Machine-learning estimates, not calculations

Formula & Theory & Remark & Work of separation [J/m²] \\
\hline
LaTe (100) on top of Co$_{2}$FeAl (100) & ML-estimated r2SCAN+rVV10 & - & 2.37 \\
Cu (111) on top of Nb$_{3}$Sn (100) & ML-estimated r2SCAN+rVV10 & - & 3.14 \\
Pd$_{13}$Te$_{3}$ (111) on top of VH$_{2}$ (111) & ML-estimated r2SCAN+rVV10 & - & 2.35 \\
WB (001) on top of Ag (100) & ML-estimated r2SCAN+rVV10 & - & 2.5 \\
V (110) deposited on N-terminated Ti$_{3}$AlN (001) & ML-estimated r2SCAN+rVV10 & this method has passed no lab check, and failed one on pairs that react & 3.98 \\
MnAs (10-10) on top of ScPd$_{3}$ (111) & ML-estimated r2SCAN+rVV10 & - & 2.28 \\
P63/mmc PtSb(10-10) on P63/mmc MoTe2(0001) & ML-estimated r2SCAN+rVV10 & this method failed a lab check: work of separation & 0.35 \\
WC (11-20) on top of Tb (0001) & ML-estimated r2SCAN+rVV10 & - & 4.17 \\
P63/mmc WB2(10-12) on P63/mmc V2GaC(0001) & ML-estimated r2SCAN+rVV10 & - & 5.22 \\
Al (111) deposited on NiSi$_{2}$ (111) & ML-estimated r2SCAN+rVV10 & this method has passed no lab check, and failed one on pairs that react & 1.88 \\
Ag (001) deposited on B-terminated MoB$_{2}$ (0001) & ML-estimated r2SCAN+rVV10 & this method has passed no lab check, and failed one on pairs that react & 2.25 \\
CaMg$_{2}$As$_{2}$ (10-11) on top of KErS$_{2}$ (10-14) & ML-estimated r2SCAN+rVV10 & - & 0.73 \\